{"compound": "AuP2", "space_group": "C2/c", "method": "ML-DFT (r2SCAN)", "intensity reflection coefficient at 450 nm [%]": 40.1}
{"compound": "Be3Au4", "space_group": "P6/mmm", "method": "ML-DFT (r2SCAN)", "intensity reflection coefficient at 450 nm [%]": 57.8}
{"compound": "Ta7Co7PtRh", "space_group": "Cmmm", "method": "ML-DFT (r2SCAN)", "intensity reflection coefficient at 450 nm [%]": 54.4}
{"compound": "Mg6As2ON", "space_group": "P4/mmm", "method": "ML-DFT (r2SCAN)", "intensity reflection coefficient at 450 nm [%]": 32.7}
{"compound": "Sr16Ge24Mo7Ir21", "space_group": "R3m", "method": "ML-DFT (r2SCAN)", "intensity reflection coefficient at 450 nm [%]": 47.3}
{"compound": "CrIr12", "space_group": "I4/mmm", "method": "ML-DFT (r2SCAN)", "intensity reflection coefficient at 450 nm [%]": 71.3}
{"compound": "Mg2PdSn", "space_group": "F-43m", "method": "ML-DFT (r2SCAN)", "intensity reflection coefficient at 450 nm [%]": 61.0}
{"compound": "Pd3SiBr3", "space_group": "P2_1/c", "method": "ML-r2SCAN+rVV10", "intensity reflection coefficient at 450 nm [%]": 35.2}
{"compound": "Bi2Sb4Au3", "space_group": "P-4m2", "method": "ML-r2SCAN+rVV10", "intensity reflection coefficient at 450 nm [%]": 65.2}
{"compound": "Ba2GaSi4Rh3", "space_group": "C2/m", "method": "ML-DFT (r2SCAN)", "intensity reflection coefficient at 450 nm [%]": 41.2}
{"compound": "SrAg2", "space_group": "Imma", "method": "ML-DFT (r2SCAN)", "intensity reflection coefficient at 450 nm [%]": 65.9}
{"compound": "Ti5Au2Si2", "space_group": "Cmce", "method": "ML-DFT (r2SCAN)", "intensity reflection coefficient at 450 nm [%]": 47.3}